Neural-network predictions for materials that may not exist (not calculations)

Zn(0001) on HfGeO4(001) (scheelite structure) by ML-r2SCAN+rVV10 with HSE06 band edges -> electron barrier 1.32 eV